Calculated results with some random noise added

monoclinic HfO₂ in P2₁/c, no. 14, H–N complex (Hᵢ–Nᵢ) by approximate HSE06 (remark: H_i–N_i can rearrange into a lower defect; N_i can rearrange into a lower defect) → binding energy of the complex for Hᵢ⁺¹ + Nᵢ⁺³ → (Hᵢ–Nᵢ)⁺⁴ (isolated defects minus complex) -0.43 eV
3C-SiC in F-43m, no. 216, B–N complex (B_C–N_C) by approximate HSE06 → binding energy of the complex for B_C⁰ + N_C⁺¹ → (B_C–N_C)⁺¹ (isolated defects minus complex) 0.63 eV
HfZrO4 in Pc, C on O's site next to C on O's site, an ordered alloy by approximate HSE06 (remark: a level of C_O–C_O may be missing) → binding energy of the complex for neutral pair from neutral constituents (isolated defects minus complex) 4.63 eV